Learned estimates of DFT results (not simulated directly).

* In6Rh5Cu in Immm: ML-DFT (r2SCAN) E_form -0.40 eV/atom
* AgMnVO4 in I-4: ML-hybrid DFT (HSE06) estimated band gap 3.13 eV